Estimates from a network trained on simulations for known or invented materials (not calculations)

Crystal & Space group & Functional & DOS effective mass m*_DOS (holes) [m₀] \\
\hline
C₁₂H₁₅BrO₃ & P-1, triclinic & ML-r²SCAN+rVV10 & 9.2 \\